Machine-learning estimates, not calculations

| Crystal | Space group | System | Method | Remark | Result |
|---|---|---|---|---|---|
| 4H-SiC | P63mc | nearest-neighbour pair of Ge at a site normally held by C and F substituting for C | ML-HSE06 | shallow levels aren't counted | transition level above valence band (+1/0) 2.77 eV |
| tetragonal SrTiO3 | - | one H atom in an interstitial position next to C substituting for Sr | ML-estimated HSE06 | - | pair binding energy (C_Sr(-2) + H_i(+1) → C_Sr–H_i(-1)) 1.47 eV |
| rutile GeO2 | - | one Cl atom in place of a host O atom immediately neighbouring the Ca_Ge substitutional defect | estimated HSE06 | - | binding energy in the neutral charge state 3.78 eV |
| rhombohedral LaAlO3 | - | Br on O's site next to interstitial N | ML-predicted HSE06 | - | complex binding energy, Br_O(+1) + N_i(-1) → Br_O–N_i(0) 0.26 eV |
| wurtzite AlN | P63mc | one Ga atom in place of a host Al atom paired with interstitial Cr at nearest-neighbour distance | surrogate HSE06 | shallow levels aren't counted | energy of the +2/+1 transition above the valence band top 1.92 eV |
| zinc-blende CdTe | - | In on Cd's site next to interstitial Mn | ML-estimated HSE06 | - | equilibrium binding energy at the valence band's top -0.6 eV |
| rutile SnO2 | - | Re_Sn substitution paired with Ti substituting for Sn | ML-HSE06 | - | binding energy for all-neutral constituents 0.22 eV |
| anatase TiO2 | - | Ge on Ti's site next to Li on Ti's site | ML-predicted HSE06 | - | binding energy (attraction positive) for Ge_Ti(0) + Li_Ti(-1) → Ge_Ti–Li_Ti(-1) 0.26 eV |
| WSe2 | - | diffusing Ta interstitials in charge state +2, bulk 2H | estimated r2SCAN | - | diffusion barrier 1.82 eV |
| ZB GaAs | - | one Te atom in place of a host As atom next to Hf substituting for Ga | ML-HSE06 | - | binding energy (positive if they attract) (Hf_Ga(+1) + Te_As(+1) + 2 e⁻ → Hf_Ga–Te_As(0)) -0.08 eV |
| monoclinic HfO2 | P21/c | Li-on-Hf substitution adjacent to N occupying one O site | ML-estimated HSE06 | shallow levels aren't counted | +4/+2 charge-state transition energy above the VBM 1.18 eV |
| InGaAs2 | - | interstitially diffusing B in charge state -1, ordered zinc-blende | ML-estimated r2SCAN | - | diffusion barrier 1.01 eV |
| hexagonal La2O3 | - | nearest-neighbour configuration of a single C atom replacing La and an empty O lattice site | ML-estimated HSE06 | shallow levels aren't counted | transition level above valence band (-1/-2) 3.81 eV |
| MgO | Fm-3m | migration of interstitial platinum, rock-salt, charge +2 | surrogate r2SCAN | - | diffusion barrier 1.19 eV |
| AlAs | - | Cd(i) in charge state +2, zinc-blende | ML-estimated r2SCAN | - | long-range migration barrier 0.64 eV |
| diamond | - | Ge_C substitutional defect next to the Br-on-C substitution | surrogate HSE06 | shallow levels aren't counted | distance of the +1/0 level below the conduction band 1.93 eV |
| monoclinic ZrO2 | P21/c | Li_Zr-Nb_Zr complex | surrogate HSE06 | - | Fermi-level-dependent binding energy at mid-gap 0.85 eV |
| diamond cubic Si | - | interstitial Co next to interstitial Cu | surrogate HSE06 | shallow levels aren't counted | transition level above valence band (+1/0) 0.74 eV |
| Cu2O | Pn-3m | extra Co atom between lattice sites immediately neighbouring one H atom in an interstitial position | estimated HSE06 | shallow levels aren't counted | transition level above valence band (+1/0) 1.27 eV |
| 2H-WS2 | - | nearest-neighbour configuration of substitutional Te on the S site and the F interstitial | ML-predicted HSE06 | - | pair binding energy (Te_S(0) + F_i(-1) → Te_S–F_i(-1)) 0.01 eV |
| alpha-quartz SiO2 | - | substitutional gallium on the silicon sublattice paired with lithium on the silicon site | estimated HSE06 | shallow levels aren't counted | ε(-1/-2) referenced to the valence band edge 3.36 eV |
| zinc-blende ZnS | - | interstitial Be next to interstitial Mn | ML-estimated HSE06 | - | complex binding energy, Be_i(0) + Mn_i(0) → Be_i–Mn_i(0) 0.75 eV |
| Ge | - | Cr_int with charge 0, diamond-cubic | surrogate HSE06 | - | activation energy for migration 0.56 eV |
| YOF | R-3m | migration of interstitial Cr, rhombohedral, charge +3 | ML-HSE06 | - | migration enthalpy 2.18 eV |
| α-Al2O3 | - | nearest-neighbor pair of Y replacing an Al atom and W substituting for Al | ML-HSE06 | shallow levels aren't counted | location of ε(+1/0) above the valence band edge 5.17 eV |
| HfSiO4 | I41/amd | carbon interstitial beside a Cl_O substitution | ML-HSE06 | shallow levels aren't counted | +5/+3 level, VBM-referenced 2.29 eV |
| HfZrO4 | Pc | nearest-neighbor pair of Ge substituting for Zr and Al replacing a Hf atom, an ordered alloy | ML-predicted HSE06 | - | binding energy (positive if they attract) (Al_Hf(0) + Ge_Zr(0) → Al_Hf–Ge_Zr(0)) 0.36 eV |
| ZnSe | - | Ti on interstitial sites with charge +1, zinc-blende | estimated r2SCAN | - | hopping barrier for long-range diffusion 1.01 eV |
| zinc-blende GaP | - | selenium at a phosphorus site beside germanium at a gallium site | ML-estimated HSE06 | shallow levels aren't counted | location of ε(+2/0) above the valence band edge 1.92 eV |
| YF3 | Pnma | Ge(i) carrying total charge 0, orthorhombic | estimated HSE06 | - | energy barrier for diffusion (excluding formation) 0.67 eV |
| wurtzite GaN | P63mc | interstitial Cl in the first coordination shell of Mg substituting for Ga | surrogate HSE06 | shallow levels aren't counted | transition level below conduction band (0/-1) 0.32 eV |
| cubic CaF2 | - | first-neighbour pair formed by a single N atom replacing F and substitutional N on the F site | ML-HSE06 | shallow levels aren't counted | ε(+3/+2) above the valence band maximum 1.47 eV |